At the ML-r²SCAN shifted to the HSE06 gap level, orthorhombic O₅Pr₂Ti (space group Cmcm, No. 63) (remark: 4f levels left out) shows a predicted optical absorption onset relative to Eg of 0.189 eV.
At the ML-r²SCAN+rVV10 shifted to the HSE06 gap level, KRbZnCl4 (space group P21/m) shows a predicted optical absorption onset relative to Eg of 0.123 eV.
At the ML-r²SCAN+rVV10 shifted to the HSE06 gap level, orthorhombic CsF₅Rb₂Sr (space group Immm, No. 71) shows a predicted optical absorption onset relative to Eg of 0.261 eV.
At the ML-r²SCAN+rVV10 shifted to the HSE06 gap level, monoclinic AgAl₄InTe₈ (space group C2, No. 5) shows a predicted optical absorption onset relative to Eg of 0.403 eV.
At the ML-r²SCAN+rVV10 shifted to the HSE06 gap level, trigonal AgPo₂Y (space group P3̄m1, No. 164) shows a predicted optical absorption onset relative to Eg of 0.544 eV.
According to ML-r²SCAN+rVV10 shifted to the HSE06 gap, triclinic C₇H₆CuNb₂N₄S₇ (space group P1̄, No. 2) has a predicted optical absorption onset relative to Eg of 0.062 eV.
At the ML-r²SCAN shifted to the HSE06 gap level, ThPa3V5Si3O28 (space group P1) shows a predicted optical absorption onset relative to Eg of 0.080 eV.
At the ML-r²SCAN+rVV10 shifted to the HSE06 gap level, monoclinic C₁₀H₁₀O₂S₂ (space group P2₁, No. 4) shows a predicted optical absorption onset relative to Eg of 0.061 eV.
According to ML-r²SCAN shifted to the HSE06 gap, tetragonal Br₂F₈Ra (space group I4̄, No. 82) has a predicted optical absorption onset relative to Eg of 0.090 eV.
At the ML-r²SCAN shifted to the HSE06 gap+SOC level, InMgIO6 (space group P312) shows a predicted optical absorption onset relative to Eg of 0.416 eV.
According to ML-r²SCAN shifted to the HSE06 gap, tetragonal BaS₅Sr₄ (space group I4/m, No. 87) has a predicted optical absorption onset relative to Eg of 0.315 eV.
According to ML-r²SCAN shifted to the HSE06 gap, rhombohedral Al₃F₁₂Fr₂Li (space group R3̄m, No. 166) has a predicted optical absorption onset relative to Eg of 0.142 eV.
According to ML-r²SCAN shifted to the HSE06 gap, rhombohedral Cs₂NiO₁₂Pu₃ (space group R3̄m, No. 166) has a predicted optical absorption onset relative to Eg of 0.097 eV.
According to ML-r²SCAN shifted to the HSE06 gap, hexagonal O₁₃P₃Sr₅ (space group P6₃/m, No. 176) has a predicted optical absorption onset relative to Eg of 0.179 eV.
According to ML-r²SCAN+rVV10 shifted to the HSE06 gap, triclinic (C₆H₄O₂)(C₆N₂F₄) (space group P1̄, No. 2) has a predicted optical absorption onset relative to Eg of 0.086 eV.
According to ML-r²SCAN+rVV10 shifted to the HSE06 gap, orthorhombic Ba₃Cs₄P₇Sn₂ (space group Cmcm, No. 63) has a predicted optical absorption onset relative to Eg of 0.309 eV.
According to ML-r²SCAN+rVV10 shifted to the HSE06 gap, orthorhombic Br₈I₈Pa₃Ru (space group Immm, No. 71) has a predicted optical absorption onset relative to Eg of 0.348 eV.
According to ML-r²SCAN+U shifted to the HSE06 gap, triclinic Mg₂O₆WZn (space group P1, No. 1) has a predicted optical absorption onset relative to Eg of 0.168 eV.
At the ML-r²SCAN+rVV10 shifted to the HSE06 gap level, Sr2BaBiP (space group P4/mmm) shows a predicted optical absorption onset relative to Eg of 0.182 eV.
At the ML-r²SCAN shifted to the HSE06 gap level, RbNd2CuS4 (space group Cmcm) (remark: 4f levels left out) shows a predicted optical absorption onset relative to Eg of 0.581 eV.
According to ML-r²SCAN+rVV10 shifted to the HSE06 gap, C14H16FNO2 (space group P21) has a predicted optical absorption onset relative to Eg of 0.047 eV.
At the ML-r²SCAN+rVV10 shifted to the HSE06 gap level, Tl2PbBr4F2 (space group C2/m) shows a predicted optical absorption onset relative to Eg of 0.343 eV.
At the ML-r²SCAN+rVV10 shifted to the HSE06 gap level, rhombohedral Ba₃I₈Sn (space group R3̄m, No. 166) shows a predicted optical absorption onset relative to Eg of 0.325 eV.
According to ML-r²SCAN+rVV10 shifted to the HSE06 gap, Cs5SnP3 (space group Pnma) has a predicted optical absorption onset relative to Eg of 0.161 eV.